Crystal	Symmetry	Theory	Formation energy per atom [eV per atom]
Dy1 Ho1	No. 187	ML-r2SCAN meta-GGA	0.00
B8 C2 N7 Na1 Rb2	No. 144	ML-r2SCAN meta-GGA	-1.05
Th14Hf7TiO44	P1	ML-HSE06 hybrid DFT	-3.77
Al1 O6 Sr1 Ti1 Y1	No. 7	ML-r2SCAN meta-GGA	-3.52
Co3 Ir1 Mn4	No. 139	ML-r2SCAN meta-GGA	-0.20
Li1 O7 P2 Ti1	No. 4	ML-r2SCAN+U	-2.75
CdZn2Be2S5	P1	ML-r2SCAN+rVV10	-1.01
C20H14O4	No. 198	ML-r2SCAN meta-GGA	-0.12